Estimates, from a fitted model

The ML-estimated band gap of Cu1.9Ag0.1CdGeS4 is of order 2.53 electron volts.
The ML-estimated linear expansion coefficient of SrAl2PtS6 is of order 13.8 ppm/K.
The ML-estimated band gap of Na2Sb is of order 0.79 electron volts.
The ML-estimated electrical resistivity of Ta5Ge3 is of order 124 μΩ cm.
The ML-estimated electrical resistivity of LaCo3Si is of order 18.7 μΩ cm.
The ML-estimated room-temperature thermal conductivity of Mg2Rb2InBr9 is of order 0.55 W/(m K).
The ML-estimated T_m of GeCl2 is of order 400 K.
The ML-estimated T_m of SnAg2Cl4 is of order 290 K.
The ML-estimated formation enthalpy of Si3Ge2SO13 is of order -2.3 eV/atom.
The ML-estimated lattice thermal conductivity of Ba3Ga2Ag4Se4S4 is of order 0.41 W/(m K).
The ML-estimated volume per atom of Li1.3Zn0.5Ge0.7Ga0.5N3 is of order 10.91 Å³/atom.
The ML-estimated high-frequency relative permittivity of CaF4 is of order 2.99.